Estimates, from a fitted model

For each compound: ML-estimated average volume per atom [Å³]; ML-estimated heat conductivity [W/(cm K)]; ML-estimated formation enthalpy [eV/atom]; ML-estimated Debye temperature [K]
C2/m Ag₅C₆Se₆: 19.10, 0.011, 0.32, 173
Cm Cs3TiCO8: 18.24, 0.008, -1.8, 206
InSmS: 24.5, 0.12, -1.5, 228
Co₂Ga₉: 15.74, 0.20, -0.21, 326
Sr₂Fe₁.₉Cr₀.₁O₅: 13.32, 0.047, -2.4, 430
Al₁₂Se: 17.68, 0.47, -0.16, 425
W₆Cl₁₅O: 23.0, 0.020, -1.0, 167
P2₁/c VH₁₀C₂I₄BrO₂: 16.94, 0.011, -0.57, 162
Mo₃Na₄Cs₂Cl₈O₃₂: 15.88, 0.012, -0.78, 242
Hg₀.₉Cd₀.₁Te: 33.5, 0.009, -0.20, 138
V2Ga3Ge3: 15.73, 0.033, -0.20, 405
Ag₁₂Mg₄Na₆Se₁₃: 22.4, 0.0051, -0.71, 199
TlGaO2: 15.92, 0.026, -1.6, 242
CeH₂SO₅F: 11.47, 0.021, -2.3, 378
CsPt2Te3: 32.1, 0.015, -0.58, 132
Na₂CuI₃.₄Cl₀.₆: 33.9, 0.0049, -1.1, 123
LuVSe2O8: 12.96, 0.018, -2.0, 349
MoBi: 21.9, 0.14, 0.19, 221
Mo₄Rb₃As₄O₂₂: 15.20, 0.019, -1.8, 314
AgCoV₇Ca₉O₂₈: 13.55, 0.022, -2.8, 442
CeSiTa₃: 20.0, 0.056, -0.40, 226
SbS₂: 23.6, 0.020, -0.25, 218
CuNbSi: 14.14, 0.12, -0.49, 467
Co₃Hg₃Br₈Se₂: 27.4, 0.0064, -0.57, 125